Estimates, from a fitted model

For each compound: ML-estimated C11 [gigapascals]; ML-estimated bulk modulus [gigapascals]
Pr2Ti2Si2O11 = 221 140
ZrGe (zirconium monogermanide) = 222 130
Ca2.99Mg0.01Fe1.95Al0.05Si3O12 = 285 160
Cu0.95K0.05F2 = 102 68
V0.93Cr0.07 = 247 170
La0.95Nd0.05B6.09 = 463 170
CsGdCl4 = 38.6 22
Ti0.83Ni1.17 = 206 160
Te0.98P0.02 = 33.5 20
CePd4Mn = 180 130
tetragonal Cr5Pd2 (No. 92) = 251 180
Mg3Al2Si3Se12 = 67 44
Zr0.04Ti0.96 = 160 100
BiF4K = 83 42
Sr0.92Ca0.08 (Fm-3m) = 18.5 13
K2PdI6 = 18.5 14
PbKF3 = 69 33
V3Sb7 = 146 80
Ho0.94Pr0.06Ni2B2C = 288 190
SrRbF3 = 87 43
Gd0.95Pr0.05 = 66 37
AlH3N2 = 53 29
AuS2 = 49.1 34
cubic Hf0.94Sc0.06 (No. 229) = 141 100